Estimates from a network trained on simulations for real and hypothetical materials

When CaLaTl3Cu16Te3 (R3m, No. 160) is calculated with ML-r2SCAN meta-GGA, the highest plasma frequency is 2.72 eV. We ran ML-r2SCAN meta-GGA on TiNi6Zn5 (Cmmm, No. 65) and found that its highest plasma frequency is 5.45 eV. When Ti5Ga2Zn (I4/mcm) is calculated with ML-r2SCAN meta-GGA, the highest plasma frequency is 2.35 eV. We ran ML-r2SCAN meta-GGA on CrAg7Hg2WAu2 (Cm) and found that its highest plasma frequency is 4.47 eV. When Pd3Ti2Zn4 (C2/m, No. 12) is calculated with ML-r2SCAN meta-GGA, the highest plasma frequency is 3.18 eV. When Ce2P3 (R-3m, No. 166) is calculated with ML-r2SCAN meta-GGA, the highest plasma frequency is 2.05 eV. When K2Sc2Bi2S (I4/mmm, No. 139) is calculated with ML-r2SCAN+rVV10, the highest plasma frequency is 1.47 eV. When Sr3Ge5 (I4/mmm, No. 139) is calculated with ML-r2SCAN meta-GGA, the highest plasma frequency is 3.04 eV. We ran ML-r2SCAN meta-GGA on Sr4Mg6V2Zn2Si9 (P1, No. 1) and found that its highest plasma frequency is 1.42 eV. We ran ML-r2SCAN meta-GGA on CeCuSi (P-62m, No. 189) and found that its highest plasma frequency is 1.65 eV. When yttrium trialuminide (Pc, No. 7) is calculated with ML-r2SCAN meta-GGA, the highest plasma frequency is 3.73 eV. When Nb4VW5 (P4/mmm, No. 123) is calculated with ML-r2SCAN meta-GGA, the highest plasma frequency is 7.86 eV.